Estimates for ideal, clean interfaces

At the surrogate r2SCAN+rVV10 level, cubic ScSe(100) on top of tetragonal SnO₂(100) (remark: this method failed a lab check: work of separation) shows a work of separation of 2.5 J/m². According to surrogate r2SCAN+rVV10, tetragonal Cr₅B₃(112) on top of rhombohedral MoB₂(101̄4) has a work of separation of 5.5 J/m². At the surrogate r2SCAN+rVV10 level, bcc W(110) on top of orthorhombic PtGe(101) shows a work of separation of 3.9 J/m². At the surrogate r2SCAN+rVV10 level, cubic Cs₂TeBr₆(111) on top of hexagonal ZnS(0001)B shows a work of separation of 0.3 J/m². According to surrogate r2SCAN+rVV10, P-31m Li2ZrF6(10-10) on Fm-3m LuN(100) has a work of separation of 0.9 J/m². According to surrogate r2SCAN+rVV10, the CuPd(110)/LiF(001) interface (remark: this method failed a lab check: a work of adhesion's change between two substrates) has a work of separation of 0.4 J/m². At the surrogate r2SCAN+rVV10 level, orthorhombic PtGe₂(110) on top of cubic LuRh₂(110) shows a work of separation of 3.4 J/m². According to surrogate r2SCAN+rVV10, P-421c Pd4Se(001) on P63/mcm Ta5N6(10-10) has a work of separation of 4 J/m². At the surrogate r2SCAN+rVV10 level, cubic YZn(111) on top of orthorhombic Zr₃AlN(001) shows a work of separation of 2.6 J/m². At the surrogate r2SCAN+rVV10 level, α-Pt₂Si(101) on top of hexagonal Be(101̄1) shows a work of separation of 3.3 J/m². According to surrogate r2SCAN+rVV10, cubic Ca(110) on top of hexagonal AlN(112̄0) (remark: this method failed a lab check: work of separation) has a work of separation of 1.5 J/m². At the surrogate r2SCAN+rVV10 level, cubic TiRu(111) on top of orthorhombic TiSi(001) shows a work of separation of 3.8 J/m². According to surrogate r2SCAN+rVV10, bcc Mo(111) on top of monoclinic ZrTe₃(101̄) has a work of separation of 2.6 J/m². According to surrogate r2SCAN+rVV10, hexagonal Pt₂Ge(101̄0) on top of tetragonal Ir₃Si(110) has a work of separation of 4.1 J/m². According to surrogate r2SCAN+rVV10, Pm-3m TbMg(100) on P21/c SrNb2O6(010) (remark: this method failed a lab check: work of separation) has a work of separation of 2.5 J/m². At the surrogate r2SCAN+rVV10 level, tetragonal Ta₄N₅(001) on top of cubic TaN(100) shows a work of separation of 2.5 J/m².